| formula | space group | theory | result |
|---|---|---|---|
| Ag1 Pd1 Sn1 | F-43m | ML-r2SCAN | reflectance dip wavelength 474 nm |
| C20H28MgLi2O26 | C2/m | ML-r2SCAN+rVV10 shifted to the HSE06 gap | V_d 17 |